Learned estimates of DFT results for possibly hypothetical materials

La2PdAl3 (P63/mmc) / ML-r2SCAN, quasi-harmonic to first order / average linear CTE at room temperature (r2SCAN) 13.1 ×10⁻⁶ K⁻¹
triclinic iron(III) antimonate (FeSbO4) (P-1, #2) / ML-r2SCAN, quasi-harmonic to first order / average linear CTE at room temperature (r2SCAN) 5.2 ×10⁻⁶ K⁻¹
Ir3SiB (P4/mbm) / ML-r2SCAN, quasi-harmonic to first order / average linear CTE at room temperature (r2SCAN) 7.2 ×10⁻⁶ K⁻¹
hexagonal AlO3Rh (P6322, #182) / ML-r2SCAN, quasi-harmonic to first order / average linear CTE at room temperature (r2SCAN) 5.1 ×10⁻⁶ K⁻¹
monoclinic BiNb2O7 (P2, #3) / ML-r2SCAN, quasi-harmonic to first order / average linear CTE at room temperature (r2SCAN) 5.1 ×10⁻⁶ K⁻¹
cubic Ag2Cl4Mg (Fd-3m, #227) / ML-r2SCAN+rVV10, quasi-harmonic to first order / average linear CTE at room temperature (r2SCAN) 18.5 ×10⁻⁶ K⁻¹
rhombohedral B3ScTa (R-3m, #166) / ML-r2SCAN, quasi-harmonic to first order / average linear CTE at room temperature (r2SCAN) 5.4 ×10⁻⁶ K⁻¹
monoclinic Cs2Se3Si (C2/m, #12) / ML-r2SCAN+rVV10, quasi-harmonic to first order / average linear CTE at room temperature (r2SCAN) 28.0 ×10⁻⁶ K⁻¹
Ca3Y21Ni16Ge28Sb4 (P4mm) / ML-r2SCAN / αV/3 at room temperature 12.3 ×10⁻⁶ K⁻¹
orthorhombic Cd2Co3Cs6Na4O10 (I212121, #24) / ML-r2SCAN, quasi-harmonic to first order / average linear CTE at room temperature (r2SCAN) 20.9 ×10⁻⁶ K⁻¹
trigonal CaSrTl (P-3m1, #164) / ML-r2SCAN / αV/3 at room temperature 19.9 ×10⁻⁶ K⁻¹
hexagonal PtSb3Ti5 (P63/mcm, #193) / ML-r2SCAN, quasi-harmonic to first order / average linear CTE at room temperature (r2SCAN) 10.9 ×10⁻⁶ K⁻¹
orthorhombic Cu4Sc2Y5 (Cmmm, #65) / ML-r2SCAN, quasi-harmonic to first order / average linear CTE at room temperature (r2SCAN) 12.1 ×10⁻⁶ K⁻¹
hexagonal Co6ErMn7P7 (P-62m, #189) / ML-r2SCAN, quasi-harmonic to first order / average linear CTE at room temperature (r2SCAN) 11.9 ×10⁻⁶ K⁻¹
Hf3InN4 (Pm-3m) / ML-r2SCAN / αV/3 at room temperature 9.3 ×10⁻⁶ K⁻¹
MgY3Br (Cmcm) / ML-r2SCAN, quasi-harmonic to first order / average linear CTE at room temperature (r2SCAN) 14.3 ×10⁻⁶ K⁻¹